* PdSn4/c-BN (001) interface: ML-r2SCAN interfacial energy σ 4.60 J/m²
* Ta2AlC/6H-SiC (000-1) interface: ML-r2SCAN interfacial energy σ 0.50 J/m²
* monolayer BiOBr on AuIn2(111): ML-r²SCAN+rVV10 unrelaxed W_sep 0.28 J/m²
* LaInO3/BaSnO3 interface on YLuO3(001): an ML model of a dielectric-dependent hybrid + spin-orbit coupling (remark: this method failed a lab check) Ev(LaInO3) - Ev(BaSnO3) 0.74 eV
* Cr4MnK(001) surface in Pmmn: ML-r2SCAN DFT-r2SCAN adsorption energy of atomic hydrogen -0.28 eV
* SrAg2O4 in I4_1/a: ML-r2SCAN high-frequency relative permittivity 7.07
* ruthenium metal (Ru) in P6_3/mmc, Au as a dilute alloying solute: ML-r2SCAN solution enthalpy referenced to the pure solute element 1.45 eV
* lanthanum oxybromide (LaOBr) in P4/nmm, 300 K: ML-r2SCAN κ_lat without phonon-isotope scattering 5.2 W/m·K
* HfTiO4 in P2/c, interstitial Hf: ML-r²SCAN with HSE06 band edges (remark: further charges may be stable) (0/1+) donor level above the valence band 4.21 eV
* Ca2La2Rh3 in R-3m: ML-r2SCAN shear modulus 19.7 GPa
* Gd3Lu13O24 in C2: ML-r2SCAN shear modulus 70 GPa
* CaBe2P2 in I4/mmm: ML-HSE06 high-frequency relative permittivity 8.7